Surrogate-model predictions

zircon-type ZrSiO4, 1NN complex of B occupying one Zr site with As on the O sublattice
functional: ML-estimated HSE06
neutral binding energy: 4.18 eV

SnO2, mobile interstitial Fe [+2], rutile
functional: ML-estimated r2SCAN
hopping barrier for long-range diffusion: 0.62 eV